ML estimates for real and hypothetical materials (not calculations):

We ran ML-HSE06, on the structure from r²SCAN+U on NaBi2SbO6 in P2/m and found that its ion-clamped dielectric constant is 4.61.